ML-r2SCAN meta-GGA predicts that SnTeP₂O₆ (space group P2₁/c) has a hole density of states mass of 3.28 m_e.